Output of a DFT surrogate for materials that may not exist (not simulated directly)

crystal, space group, theory, hole mass [m_e]
C26H36NiO4V2, Pm, ML-r²SCAN+rVV10, 13.3
Cs2K2CdAs2, R-3m, ML-r²SCAN+rVV10, 1.90
C10H8Cu3I3Sb2S, P-1, ML-r²SCAN+rVV10, 3.8
Fe4ZrO8, C2/m, ML-DFT-r2SCAN, 3.6
Hf3Ni3As4, I-43d, ML-DFT-r2SCAN, 2.15
MoSn(GdO3)2, R-3, ML-r²SCAN+U, 2.07
Cs2NbI4F2, I4/mmm, ML-r²SCAN+rVV10, 8.2
CaHPO3·H2O, P21/c, ML-r²SCAN+rVV10, 9.2
ZrGe7F32, I-43m, ML-DFT-r2SCAN, 29.4
Mg4Al2Si7As12, P4332, ML-DFT-r2SCAN, 1.77
C4H8BrPtO2, P212121, ML-r²SCAN+rVV10, 8.7
P22H26O6S, Amm2, ML-r²SCAN+rVV10, 5.2
C14H20ClGeN2S, P-1, ML-r²SCAN+rVV10, 8.1
Ba2HfSe4, I4/mmm, ML-r²SCAN+rVV10, 0.89
Na2SrCo2NiF11, P-1, ML-r²SCAN+U, 18.6
Ca4SnI4, C2/m, ML-r²SCAN+rVV10, 0.64
Sb4O2S3, P-1, ML-DFT-r2SCAN, 0.92
Cs2Ca2AsP, P4mm, ML-r²SCAN+rVV10, 2.23
Ba3Mg2As6, Pc, ML-r²SCAN+rVV10, 0.83
K3Tl3MgBr8, R-3m, ML-r²SCAN+rVV10, 1.58
SrAgP, F-43m, ML-DFT-r2SCAN, 0.295
Cd4Si4Te6S3, P1, ML-r²SCAN+rVV10, 0.77
Rb2Pt2NiS4, C2/m, ML-DFT-r2SCAN, 2.56
Nb2Pd2O7, P21, ML-DFT-r2SCAN, 4.7